Predictions of a model fitted to DFT for known or invented materials (not calculations):

Calculations on amorphous Si63Ti37 oxynitride with 41% N with ML-r2SCAN+rVV10 (remark: a learned potential made the glass) yield an average bond length d_avg of 1.815 Å.
Calculations on glassy aluminum lanthanum hafnium oxide (Al0.65La0.2Hf0.15O1.575) with ML-r2SCAN+rVV10 (remark: a learned potential made the glass) yield an average bond length d_avg of 2.049 Å.
Calculations on glassy La25.9Hf9.4Y5.7O44.2N14.7 with ML-r2SCAN+rVV10 (remark: a learned potential made the glass) yield an average bond length d_avg of 2.376 Å.
With ML-r2SCAN+rVV10, we obtain for glassy aluminum zirconium barium oxide (Al0.44Zr0.42Ba0.14O1.64) (remark: a learned potential made the glass) an average bond length d_avg of 2.155 Å.
With ML-r2SCAN+rVV10, we obtain for glassy Zr24.2Si7.1Al6O45.2N17.6 (remark: a learned potential made the glass) an average bond length d_avg of 2.047 Å.
Calculations on glassy (B0.72Al0.28)2O3 with ML-r2SCAN+rVV10 (remark: a learned potential made the glass) yield an average bond length d_avg of 1.519 Å.
With ML-r2SCAN+rVV10, we obtain for glassy Se-Ge-Te (22 at.% Ge and 20 at.% Te, balance Se) (remark: a learned potential made the glass) an average bond length d_avg of 2.449 Å.
Calculations on glassy hafnium indium oxide (Hf0.65In0.35O1.825) with ML-r2SCAN+rVV10 (remark: a learned potential made the glass) yield an average bond length d_avg of 2.123 Å.
Calculations on glassy S-Se-Ge (16 at.% Se and 9 at.% Ge, balance S) with ML-r2SCAN+rVV10 (remark: a learned potential made the glass) yield an average bond length d_avg of 2.160 Å.
With ML-r2SCAN, we obtain for amorphous W19Co39P28B14 (remark: a learned potential made the glass) an average bond length d_avg of 2.453 Å.
Calculations on amorphous Hf54Zr27Y19 oxide with ML-r2SCAN+rVV10 (remark: a learned potential made the glass) yield an average bond length d_avg of 2.153 Å.
Calculations on amorphous Al65Si35 oxynitride with 17% N with ML-r2SCAN+rVV10 (remark: a learned potential made the glass) yield an average bond length d_avg of 1.769 Å.
With ML-r2SCAN+rVV10, we obtain for glassy Se-Ge-Te (19 at.% Ge and 19 at.% Te, balance Se) (remark: a learned potential made the glass) an average bond length d_avg of 2.448 Å.
With ML-r2SCAN+rVV10, we obtain for glassy scandium silicon lead oxide (Sc0.35Si0.33Pb0.32O1.505) (remark: a learned potential made the glass) an average bond length d_avg of 2.090 Å.
With ML-r2SCAN+rVV10, we obtain for glassy SiC1.941 (density 2.238 g/cm³) (remark: a learned potential made the glass) an average bond length d_avg of 1.793 Å.
With ML-r2SCAN+rVV10, we obtain for amorphous Si78Ba22 oxide (remark: a learned potential made the glass) an average bond length d_avg of 2.034 Å.
Calculations on amorphous In19Sn14Te67 with ML-r2SCAN+rVV10 (remark: a learned potential made the glass) yield an average bond length d_avg of 2.898 Å.
With ML-r2SCAN+rVV10, we obtain for glassy Si-N-O-H (17 at.% N, 13 at.% O and 9 at.% H, balance Si, density 1.530 g/cm³) (remark: a learned potential made the glass) an average bond length d_avg of 2.064 Å.
Calculations on glassy Si:H (10 at.% H, density 2.258 g/cm³) with ML-r2SCAN+rVV10 (remark: a learned potential made the glass) yield an average bond length d_avg of 2.353 Å.
Calculations on glassy zinc indium tungsten oxide (Zn0.65In0.22W0.13O1.37) with ML-r2SCAN+rVV10 (remark: a learned potential made the glass) yield an average bond length d_avg of 2.016 Å.
Calculations on glassy Sb-Te-P (45 at.% Te and 5 at.% P, balance Sb) with ML-r2SCAN+rVV10 (remark: a learned potential made the glass) yield an average bond length d_avg of 2.865 Å.
With ML-r2SCAN+rVV10, we obtain for glassy Al19Si12Hf10.3O29.3N29.3 (remark: a learned potential made the glass) an average bond length d_avg of 1.907 Å.
With ML-r2SCAN+rVV10, we obtain for glassy La-C-N (15 at.% C and 3 at.% N, balance La, density 2.417 g/cm³) (remark: a learned potential made the glass) an average bond length d_avg of 2.950 Å.
With ML-r2SCAN+rVV10, we obtain for glassy (Zr0.5Ti0.46Ge0.04)O2 (remark: a learned potential made the glass) an average bond length d_avg of 2.045 Å.